These calculated values have been blurred a little, so none is exact

At the approximate HSE06 level, S on O's site in bixbyite In2O3 (remark: the host may rearrange around S_O(+6); S_O(+6) may not be converged; the host may rearrange around S_O(+4); S_O(+4) may not be converged) shows a transition level above valence band (+6/+4) of 1.18 eV.
According to approximate HSE06, the first-neighbour pair formed by the N_O substitutional defect and Mg on the Hf sublattice in HfO2 (space group Pca21) (remark: the host may rearrange around Mg_Hf–N_O(0); Mg_Hf–N_O(-1) has rearranged away from the named sites; the host may rearrange around Mg_Hf–N_O(-1)) has a transition level above valence band (0/-1) of 2.99 eV.
At the approximate HSE06 level, a single Nb atom replacing Zr immediately neighbouring the H_i defect in monoclinic ZrO2 shows a ε(0/-1) − E_V of 4.36 eV.
According to approximate HSE06, the nearest-neighbour pair of Si occupying one Al site and Mg occupying one Al site in θ-Al2O3 has a 0/-2 level, VBM-referenced of 6.65 eV.
At the approximate HSE06 level, the Si monovacancy paired with a single S atom replacing O at nearest-neighbour distance in α-quartz SiO2 shows a position of the 0/-2 level above the VBM of 4.68 eV.
At the approximate HSE06 level, a complex of C on the O site and a N atom occupying an O site in HfZrO4 (space group Pc) (an ordered alloy) (remark: a level of C_O–N_O may be missing) shows a transition level above valence band (0/-1) of 4.01 eV.
According to approximate HSE06, Ga on Si's site next to vanadium (V, which isn't a vacancy) on Si's site in 4H-SiC (space group P63mc) has a (0/−) defect level above the top of the valence band of 1.34 eV.
At the approximate HSE06 level, Mn substituting for Ga next to substitutional Li on the Ga site in wurtzite GaN shows a -2/-3 level relative to the VBM of 2.52 eV.